formula	symmetry	case	method	remark	result
orthorhombic EuNbO3	-	-	ML-r²SCAN	-	room-temperature resistivity 27.9 μΩ cm
trigonal Cd3Sn2GeF12	P-3m1	-	ML-r²SCAN	-	average electron effective mass 0.85 mₑ
Zr2Ta7Ti3Si2	Pnma	-	ML-r²SCAN	-	room-temperature resistivity 175 μΩ cm
rhombohedral LaBiO3	R3c	hydrogen interstitial	an ML model of the study of a defect (r²SCAN, against HSE06's band edges)	further charges may be stable	mid-gap defect formation energy in the most favourable chemical-potential limit 0.65 eV